According to ML-r2SCAN, hexagonal Be5CaN4 in P6322 (evaluated at temperature T = 300 K) has a median mean free path Λ of thermal energy carriers of 19.3 nm.
According to ML-r2SCAN+rVV10, orthorhombic SiSO in Pnna (evaluated at temperature T = 300 K) has a median mean free path Λ of thermal energy carriers of 27.4 nm.
According to ML-r2SCAN, orthorhombic Li2K2C4S5N4 in Pnma (evaluated at temperature T = 300 K) has a median mean free path Λ of thermal energy carriers of 6.8 nm.
According to ML-r2SCAN+rVV10, triclinic BeAgLiSiS4 in P-1 (evaluated at temperature T = 300 K) has a median mean free path Λ of thermal energy carriers of 47 nm.
According to ML-r2SCAN+rVV10, K2Sn2S5 in C2/c (at 300 K) has a median mean free path Λ of thermal energy carriers of 20.9 nm.
At the ML-r2SCAN level, RbGaP4O12 in C2/m (at 300 K) shows a median mean free path Λ of thermal energy carriers of 2.82 nm.
According to ML-r2SCAN, monoclinic Sc2In4SiAgAu3O13 in C2/m (evaluated at temperature T = 300 K) has a median mean free path Λ of thermal energy carriers of 41 nm.
According to ML-r2SCAN+U, monoclinic HgNbBi2O6 in C2/c (evaluated at temperature T = 300 K) has a median mean free path Λ of thermal energy carriers of 10.7 nm.
According to ML-r2SCAN, Li3NbSe4 in C2/m (at 300 K) has a median mean free path Λ of thermal energy carriers of 8.0 nm.
According to ML-r2SCAN, monoclinic OsNbCeLiO6 in C2/c (evaluated at temperature T = 300 K) has a median mean free path Λ of thermal energy carriers of 27.2 nm.
According to ML-r2SCAN+U, MgNiP2O7 in P-1 (at 300 K) has a median mean free path Λ of thermal energy carriers of 29.2 nm.
According to ML-r2SCAN+rVV10, monoclinic NiZnLa2S5 in P21 (evaluated at temperature T = 300 K) has a median mean free path Λ of thermal energy carriers of 27.5 nm.
At the ML-r2SCAN+rVV10 level, monoclinic Sn2Cd2As3P in C2 (evaluated at temperature T = 300 K) shows a median mean free path Λ of thermal energy carriers of 295 nm.
At the ML-r2SCAN+rVV10 level, orthorhombic Bi3TlO4Cl2 in Amm2 (evaluated at temperature T = 300 K) shows a median mean free path Λ of thermal energy carriers of 5.6 nm.
At the ML-r2SCAN level, monoclinic BiSrO3 in C2/m (evaluated at temperature T = 300 K) shows a median mean free path Λ of thermal energy carriers of 4.1 nm.
According to ML-r2SCAN, triclinic Rb2Te2WO10 in P-1 (evaluated at temperature T = 300 K) has a median mean free path Λ of thermal energy carriers of 9.1 nm.